Properties predicted by machine learning for possibly hypothetical materials.

| Compound | Space group | Case | Method | Remark | Valence band maximum below the vacuum level [eV] |
|---|---|---|---|---|---|
| YPaSe4 | C2/m | (112) surface, from the bulk band edges | ML-HSE06 | - | 6.11 |
| alpha-hafnium tetrafluoride(110) | - | from the bulk band edges | ML-HSE06 | - | 11.72 |
| Fr2HgN4·H2O(010) | Pbam | from the bulk band edges | ML-HSE06 | - | 4.69 |
| alpha-zinc silicate(10-14) | - | from the bulk band edges | ML-HSE06 | - | 8.58 |
| magnesium zirconium niobium oxide MgZrNb2O8 | P2 | (101) slab, from the bulk band edges | ML-HSE06 | - | 8.41 |
| bismuth zirconium oxide BiZr31O64 | Cm | (010) slab, from the bulk band edges | ML-r²SCAN | - | 5.11 |
| H2O | Fm-3m | (111) surface, from the bulk band edges | ML-r²SCAN | - | 7.18 |
| Ba2 Mg3 O12 Sn3 Sr1(113) | P1 | from the bulk band edges | ML-r²SCAN | - | 6.02 |
| Sr2PrSbO6 | P21/c | (111) surface, from the bulk band edges | ML-HSE06 | 4f levels left out | 6.84 |
| CaPO3 | P-1 | (010) surface, from the bulk band edges | ML-r²SCAN | - | 6.55 |
| Al2 Mg1 N4 Si1(102) | I-42m | from the bulk band edges | ML-r²SCAN | - | 6.10 |
| Sb3AsTe6 | P21/m | (10-1) surface, from the bulk band edges | ML-HSE06 | - | 4.71 |
| sodium tin oxide Na2Sn3O7 | Pnma | (130) slab, from the bulk band edges | ML-r²SCAN | - | 6.57 |
| aluminum rhodium zirconium oxide AlRhZrO5 | Cc | (40-1) slab, from the bulk band edges | ML-r²SCAN | - | 5.72 |
| CsFeO2 | P212121 | (101) surface, from the bulk band edges | ML-HSE06 | - | 4.81 |
| magnesium gallium niobium oxide Mg4GaNbO8 | P21/c | (10-1) slab, from the bulk band edges | ML-HSE06 | - | 7.26 |